Learned estimates of DFT results for real and hypothetical materials (not simulated directly)

At the ML-DFT (r2SCAN) level, the (110) facet of kagome-staircase Ni3V2O8 shows an ionization potential (IP) of 7.16 eV.
According to ML-DFT (r2SCAN), the (30-2) facet of Pb2InPaS6 (space group P21/c) has an ionization potential (IP) of 5.76 eV.
According to ML-r2SCAN+rVV10, the (001) facet of SrKSF (space group P4/nmm) has an ionization potential (IP) of 3.90 eV.
According to ML-r2SCAN+rVV10, the (11-1) facet of Sr3Y2UP6 (space group C2/m) has an ionization potential (IP) of 3.89 eV.
According to ML-DFT (r2SCAN), the (01-1) facet of Cs6PtIn4S10 (space group P-1) has an ionization potential (IP) of 3.69 eV.
According to ML-DFT (r2SCAN), the (111) surface of PdSn5O12 (space group P2/m) has an ionization potential (IP) of 7.29 eV.
According to ML-DFT (r2SCAN), the (100) facet of ordered Cs0.5Na0.5Ge (space group P21/c) has an ionization potential (IP) of 2.33 eV.
According to ML-DFT (r2SCAN), the (001) facet of TaOAt2 (space group C2/m) has an ionization potential (IP) of 5.01 eV.
According to ML-r2SCAN+rVV10, the (1-12) facet of MgAs2I8 (space group P-1) has an ionization potential (IP) of 6.31 eV.
At the ML-DFT (r2SCAN) level, the (001) facet of Ba2MnO4 (space group I4/mmm) shows an ionization potential (IP) of 3.00 eV.
At the ML-r2SCAN+U level, the (01-12) facet of Ra10(PO4)6S (space group P-3) shows an ionization potential (IP) of 3.84 eV.
At the ML-DFT (r2SCAN) level, the (021) surface of TbMg2O2(PO4) (space group Cmcm) (remark: 4f levels left out) shows an ionization potential (IP) of 6.22 eV.
At the ML-r2SCAN+rVV10 level, the (001) facet of C28H26O4N8Cr14 (space group P-1) shows an ionization potential (IP) of 3.94 eV.
According to ML-r2SCAN+rVV10, the (0001) facet of BaMg(BO3)F (space group P-6) has an ionization potential (IP) of 4.56 eV.
According to ML-DFT (r2SCAN), the (010) facet of LaGaWO6 (space group P21/c) has an ionization potential (IP) of 7.05 eV.
At the ML-DFT (r2SCAN) level, the (111) facet of Nd2AlNbO6 (space group P21/c) (remark: 4f levels left out) shows an ionization potential (IP) of 3.54 eV.
At the ML-DFT (r2SCAN) level, the (10-12) facet of RbScS2 (space group P63/mmc) shows an ionization potential (IP) of 4.34 eV.
According to ML-r2SCAN+rVV10, the (021) facet of KGaSe2 (space group C2/c) has an ionization potential (IP) of 5.06 eV.
At the ML-DFT (r2SCAN) level, the (100) facet of RbCl (space group Fm-3m) shows an ionization potential (IP) of 6.42 eV.
At the ML-r2SCAN+rVV10 level, the (011) surface of Cs2CdSnSe4 (space group Fddd) shows an ionization potential (IP) of 4.69 eV.
At the ML-r2SCAN+rVV10 level, the (110) facet of LaP2Ge6SbTe12 (space group C2/m) shows an ionization potential (IP) of 4.99 eV.
At the ML-r2SCAN+rVV10 level, the (101) facet of HgCd2Se2Te (space group P21/c) shows an ionization potential (IP) of 5.69 eV.
According to ML-r2SCAN+U, the (001) facet of CsRuV2O8 (space group C2/m) has an ionization potential (IP) of 5.11 eV.
At the ML-DFT (r2SCAN) level, the (001) facet of BaNiTi2O6 (space group C2/m) shows an ionization potential (IP) of 3.10 eV.